Output of a DFT surrogate for known or invented materials (not calculations):

amorphous Al69Si22La9 oxide by ML-r2SCAN+rVV10 (remark: a learned potential made the glass) -> formation energy -3.22 eV/atom
amorphous aluminum lead hafnium oxide (Al$_{0.39}$Pb$_{0.33}$Hf$_{0.28}$O$_{1.475}$) by ML-r2SCAN+rVV10 (remark: a learned potential made the glass) -> formation energy -2.85 eV/atom
a-Sn-Bi-Si-O (cation ratio Sn:Bi:Si = 78:14:8) by ML-r2SCAN+rVV10 (remark: a learned potential made the glass) -> formation energy -1.81 eV/atom
amorphous Si59La26B15 oxynitride with 49% N by ML-r2SCAN+rVV10 (remark: a learned potential made the glass) -> formation energy -2.18 eV/atom
a-O-Si-H (38 at.% Si and 12 at.% H, balance O, 1.916 g/cc) by ML-r2SCAN+rVV10 (remark: a learned potential made the glass) -> formation energy -2.30 eV/atom
amorphous Co42B40Fe18 by ML-r2SCAN (remark: a learned potential made the glass) -> formation energy -0.04 eV/atom
Fe-Ta amorphous alloy (12 at.% Ta, balance Fe) by ML-r2SCAN (remark: a learned potential made the glass) -> formation energy 0.13 eV/atom
a-Hf$_{27.9}$Sc$_{8.4}$Al$_{1.9}$O$_{42.6}$N$_{19.1}$ by ML-r2SCAN+rVV10 (remark: a learned potential made the glass) -> formation energy -3.07 eV/atom
a-(Nb$_{0.68}$Ta$_{0.32}$)$_{2}$O$_{5}$ by ML-r2SCAN+rVV10 (remark: a learned potential made the glass) -> formation energy -2.89 eV/atom
Fe-Hf-B amorphous alloy (20 at.% Hf and 14 at.% B, balance Fe) by ML-r2SCAN (remark: a learned potential made the glass) -> formation energy -0.02 eV/atom
amorphous zinc tungsten germanium indium oxide (Zn$_{0.47}$W$_{0.35}$Ge$_{0.13}$In$_{0.05}$O$_{1.855}$) by ML-r2SCAN+rVV10 (remark: a learned potential made the glass) -> formation energy -1.95 eV/atom
amorphous Ge15Mg9B76 by ML-r2SCAN+rVV10 (remark: a learned potential made the glass) -> formation energy 0.05 eV/atom
Co-Ta-Cu amorphous alloy (14 at.% Ta and 11 at.% Cu, balance Co) by ML-r2SCAN (remark: a learned potential made the glass) -> formation energy 0.10 eV/atom
a-Si-P (29 at.% P, balance Si, 2.943 g/cc) by ML-r2SCAN+rVV10 (remark: a learned potential made the glass) -> formation energy 0.15 eV/atom
a-SiC$_{0.127}$N$_{0.139}$ (2.227 g/cc) by ML-r2SCAN+rVV10 (remark: a learned potential made the glass) -> formation energy 0.13 eV/atom
amorphous boron silicon yttrium oxide (B$_{0.69}$Si$_{0.2}$Y$_{0.11}$O$_{1.6}$) by ML-r2SCAN+rVV10 (remark: a learned potential made the glass) -> formation energy -2.78 eV/atom